ML estimates for materials that may not exist (not calculations)

PdSi(011) contact on cubic C(100), lattice match 2 | ML-r2SCAN+rVV10 with HSE06 band edges (remark: this method failed a lab check) | electron Schottky barrier 4.40 eV
R-3m As(0001) on Pmn21 Cu3PSe4(010) | ML-r2SCAN+rVV10 with HSE06 band edges (remark: this method failed a lab check) | electron Schottky barrier 0.35 eV
PdGe(111) contact on BeTe(110) | ML-r2SCAN+rVV10 with HSE06 band edges (remark: this method failed a lab check) | electron Schottky barrier 1.64 eV
Ti8C5(0001) contact on BeO(0001)A | ML-r2SCAN+rVV10 with HSE06 band edges (remark: this method failed a lab check) | electron Schottky barrier 4.39 eV
FePd(001) contact on K2UO4(001) | ML-r2SCAN+rVV10 with HSE06 band edges (remark: this method failed a lab check) | electron Schottky barrier 0.92 eV
Al(111) contact on cubic C(100) | ML-r2SCAN+rVV10 with HSE06 band edges (remark: this method failed a lab check) | electron Schottky barrier 4.39 eV
TaAs(001) contact on Cu3TaSe4(110) | ML-r2SCAN+rVV10 with HSE06 band edges (remark: this method failed a lab check) | electron Schottky barrier 0.95 eV
Zr3AlN(010) contact on triclinic HfZrO4(001) [baddeleyite (001)] | ML-r2SCAN+rVV10 with HSE06 band edges (remark: this method failed a lab check) | electron Schottky barrier 0.96 eV
P6/mmm ThNi2(10-10) on I4/mmm Ba2PbO4(001) | ML-r2SCAN+rVV10 with HSE06 band edges (remark: this method failed a lab check) | electron Schottky barrier -0.29 eV
MoSi2(001) contact on cubic ZnS(110) | ML-r2SCAN+rVV10 with HSE06 band edges (remark: this method failed a lab check) | electron Schottky barrier 1.39 eV
Ti2AlN(0001) contact on Th3N4(0001) | ML-r2SCAN+rVV10 with HSE06 band edges (remark: this method failed a lab check) | electron Schottky barrier 0.37 eV
cubic NbN(100) contact on SnO2(101), lattice match 4 | ML-r2SCAN+rVV10 with HSE06 band edges (remark: this method failed a lab check) | electron Schottky barrier -0.27 eV
Fm-3m Co(110) on P42/mmc PtS(101) | ML-r2SCAN+rVV10 with HSE06 band edges (remark: this method failed a lab check) | electron Schottky barrier 0.77 eV
P-6m2 ZrTe(10-11) on F-43m ZnS(100), fit 2 | ML-r2SCAN+rVV10 with HSE06 band edges (remark: this method failed a lab check) | electron Schottky barrier 1.29 eV
Fm-3m Au(111) on I-42d AgAlTe2(110), fit 3 | ML-r2SCAN+rVV10 with HSE06 band edges (remark: this method failed a lab check) | electron Schottky barrier 1.18 eV
BaAg5(10-10) contact on Si2N2O(010) | ML-r2SCAN+rVV10 with HSE06 band edges (remark: this method failed a lab check) | electron Schottky barrier 3.91 eV